ordered Ta0.5Nb0.5Co3 (Pmm2, orthorhombic) by ML-r²SCAN => predicted E_gap 0.00 eV
RuAl/AlGaAs2 (110) metal-semiconductor junction by ML-r²SCAN => γ_int 1.03 J m⁻²
Hg0.25Zn0.75Se0.9375Te0.0625/In0.5Ga0.5As on InP(110) by ML-HSE06 + SOC (remark: this method failed a lab check) => valence-band edge of Hg0.25Zn0.75Se0.9375Te0.0625 above that of In0.5Ga0.5As -0.55 eV
a-SiO2/a-HfO2 (oxide layer: 50% U + 50% Zr) by ML-r²SCAN (remark: a learned potential made the glass; this method failed a lab check; the HfO2 is largely crystalline) => V_th shift -0.174 V
C11H21N3 (Cc, monoclinic) by ML-r²SCAN+rVV10 => effective mass of electrons 4.0 mₑ
LiF (100)/TaON (100) stack by ML-r²SCAN+rVV10 with HSE06 band edges => valence-band edge of LiF above that of TaON -2.92 eV
Ta5B6 on ZnS(001) by ML-r²SCAN with HSE06 band edges (remark: this method failed a lab check) => Schottky barrier to the conduction band 1.14 eV
Sr7PtSn8O24 (P1, triclinic) by ML-r²SCAN => total (electronic + ionic) dielectric constant 18.0
a-SiO2/a-HfO2 (oxide layer: 75% W + 25% Pb) by ML-r²SCAN (remark: a learned potential made the glass; this method failed a lab check; the HfO2 is largely crystalline) => V_th shift -0.447 V
AgPdCrO4 (Pnma), Pd and Ag on each other's sites, charge: 0 by ML-r²SCAN+U => ΔE for site exchange of a nearby atom pair 1.26 eV
In (001) deposited on Si2N2O (110) by ML-r²SCAN+rVV10 (remark: this method failed a lab check) => ideal work of separation (W_sep) 1.13 J m⁻²
film of TiSi2 (001) (Cmcm) on SiO2 (110) (I-42d), lattice match 2 by ML-r²SCAN+rVV10 with HSE06 band edges (remark: this method failed a lab check) => Schottky barrier to the conduction band 3.01 eV
B6O (01-12)/InGaP2 (112) [zincblende (110)] stack by ML-r²SCAN+rVV10 with HSE06 band edges => valence-band edge of B6O above that of InGaP2 -0.63 eV
Ni2Ti3N3 (I4/mmm, tetragonal) by ML-r²SCAN => elastic shear modulus 148 GPa
interface of β-Al0.75In0.5Ga0.75O3 with β-(AlxGa1−x)2O3 (x = 0.75) on a (010) β-Ga2O3 substrate by an ML model of a dielectric-dependent hybrid + SOC (remark: this method failed a lab check) => valence-band edge of β-Al0.75In0.5Ga0.75O3 above that of β-Al1.5Ga0.5O3 0.18 eV
amorphous Ga33Zn5.7Ge2O59.3 by ML-r²SCAN+rVV10 (remark: a learned potential made the glass) => density ρ 5.21 g/cm³
Cs2CeY2Se6 (C2/m, monoclinic) by ML-r²SCAN+rVV10 => effective mass (holes) 1.43 mₑ
Na3Nb2Hg6As3O15 (Cc, monoclinic) by ML-r²SCAN => effective mass of electrons 0.57 mₑ
SmGaP2Ir (P4/nmm, tetragonal) by ML-r²SCAN (remark: 4f levels left out) => predicted E_gap 0.00 eV
Na3Ta3O6(BiO3)2 (Cc, monoclinic) by ML-r²SCAN => isotopically pure average lattice thermal conductivity at 300 K (r2SCAN, BTE) 1.29 W/m-K
amorphous Hf24.8Mg12.8O62.4 by ML-r²SCAN+rVV10 (remark: a learned potential made the glass) => E_form -3.53 eV/atom
Cs2BiPO4 (C2/m, monoclinic) by ML-HSE => predicted E_gap 3.32 eV
Th2Zr3Ag10Cl30 (P2/c, monoclinic) by ML-r²SCAN+rVV10 => effective mass of electrons 7.4 mₑ
W2B/CdTe (001) metal-semiconductor junction by ML-r²SCAN with HSE06 band edges (remark: this method failed a lab check) => Schottky barrier to the conduction band 0.41 eV